Estimated by a model fitted to DFT

Compound	Functional	Work of interfacial separation [J/m²]
Fm-3m TaC(100)/Pm-3m NbRh3(100)	ML-r2SCAN+rVV10	3.33
Fm-3m Rh2P(110) on P-6m2 TaN(10-10)	ML-r2SCAN+rVV10	2.11